Properties predicted by machine learning for materials that may not exist (not calculations):

When melt-quenched amorphous Si0.23S0.77 is calculated with ML-r²SCAN+D3 (remark: a learned potential made the glass), the estimated gap without tail states is 2.9 eV.
We ran ML-HSE06 on amorphous Sb17As12Se71 (remark: a learned potential made the glass) and found that its estimated gap without tail states is 1.7 eV.
When melt-quenched amorphous Ga0.05As0.06S0.89 is calculated with ML-r²SCAN+D3 (remark: a learned potential made the glass), the estimated gap without tail states is 2.1 eV.
We ran ML-r2SCAN on melt-quenched amorphous SiAlScYOxNy (Si:Al:Sc:Y = 57:22:15:6, O:N = 93:7) (remark: a learned potential made the glass) and found that its estimated gap with tail states is 3.8 eV.
When melt-quenched amorphous Sb0.33Te0.67 is calculated with ML-HSE06 (remark: a learned potential made the glass), the estimated gap without tail states is 1.1 eV.
We ran ML-HSE06 on amorphous S68La26Sr6 oxynitride with 34% N (remark: a learned potential made the glass) and found that its estimated gap with tail states is 4.1 eV.
When melt-quenched amorphous Ga0.75Te0.22S0.03 is calculated with ML-HSE06 (remark: a learned potential made the glass), the estimated gap without tail states is 1.7 eV.
When amorphous As88Al12 oxide is calculated with ML-r2SCAN (remark: a learned potential made the glass), the estimated gap with tail states is 3.3 eV.
We ran ML-HSE06 on amorphous Ga21Ge9S70 (remark: a learned potential made the glass) and found that its estimated gap without tail states is 2.6 eV.
We ran ML-r²SCAN+D3 on melt-quenched amorphous Ga0.08As0.17Se0.75 (remark: a learned potential made the glass) and found that its estimated gap without tail states is 1.5 eV.
When melt-quenched amorphous SiAlScOxNy (Si:Al:Sc = 59:32:9, O:N = 92:8) is calculated with ML-HSE06 (remark: a learned potential made the glass), the estimated gap with tail states is 4.9 eV.
We ran ML-HSE06 on melt-quenched amorphous Al0.78Si0.12Ti0.1O1.61 (remark: a learned potential made the glass) and found that its estimated gap with tail states is 4.5 eV.
When melt-quenched amorphous Ge0.04Si0.11S0.85 is calculated with ML-HSE06 (remark: a learned potential made the glass), the estimated gap without tail states is 3.3 eV.
We ran ML-r²SCAN+D3 on melt-quenched amorphous Si0.15Sb0.07Te0.17S0.61 (remark: a learned potential made the glass) and found that its estimated gap without tail states is 1.6 eV.
We ran ML-HSE06 on melt-quenched amorphous Mg0.41Al0.41Ta0.18O1.475 (remark: a learned potential made the glass) and found that its estimated gap with tail states is 5.1 eV.
We ran ML-r²SCAN+D3 on amorphous As30Ge16Te34Se20 (remark: a learned potential made the glass) and found that its estimated gap without tail states is 1.2 eV.